Output of a DFT surrogate for real and hypothetical materials (not first-principles results)

ML-r2SCAN meta-GGA run on CdNiPdO4 (space group Imma) finished: hole effective mass along the c axis = 2.69 m_0
ML-r2SCAN meta-GGA run on CsKCdH4 (space group I41/acd) finished: hole effective mass along the c axis = 1.28 m_0
ML-r2SCAN meta-GGA run on SmC6N9 (space group Cmcm) finished: hole effective mass along the c axis = 5.3 m_0
ML-r2SCAN meta-GGA run on potassium bromate (space group Pnma) finished: hole effective mass along the c axis = 4.1 m_0
ML-r2SCAN meta-GGA run on NaErFeH6 (space group P3m1) finished: hole effective mass along the c axis = 16.9 m_0
ML-r2SCAN meta-GGA run on In2GeF6 (space group P-3m1) finished: hole effective mass along the c axis = 4.5 m_0
ML-r2SCAN+rVV10 run on TlP5 (space group Pmc21) finished: hole effective mass along the c axis = 1.39 m_0
ML-r2SCAN meta-GGA run on K3Ge3W2N9 (space group Pnnm) finished: hole effective mass along the c axis = 2.12 m_0
ML-r2SCAN meta-GGA run on Na2SrTi2Si4O14 (space group Ima2) finished: hole effective mass along the c axis = 4.1 m_0
ML-r2SCAN+U run on Sr3Tl2O5Cl2 (space group Imm2) finished: hole effective mass along the c axis = 4.1 m_0
ML-r2SCAN+rVV10 run on CsTlCaCl6 (space group P312) finished: hole effective mass along the c axis = 20.2 m_0
ML-r2SCAN+rVV10 run on K4GaBr5 (space group I4/mmm) finished: hole effective mass along the c axis = 5.6 m_0